1. Ni6Fe3In4La9Na (P-3m1): ML-DFT (r2SCAN) bulk modulus 47.7 GPa
2. Ga4B3Si14P7 (Pmm2): ML-DFT (r2SCAN) bulk modulus 104 GPa